Machine-learning estimates, not calculations

At the ML-r²SCAN+rVV10 level, Fm-3m DyH2(111) with a Pm-3m TmTl(100) overlayer shows a work of interfacial separation of 1.8 J/m^2.